Estimated by a model fitted to DFT

## corundum (Al2O3), one Na atom in place of a host Al atom adjacent to the V_O defect
surrogate HSE06 results
reaction energy gain for Na_Al(-2) + v_O(0) → Na_Al–v_O(-2): 0.61 eV